Neural-network predictions (not simulated directly).

compound	space group	functional	ε″ (interband, 2 eV)
Rh4AuSb12	Im-3	ML-r²SCAN	30.2
SrCo2As2	I4/mmm	ML-r²SCAN	10.6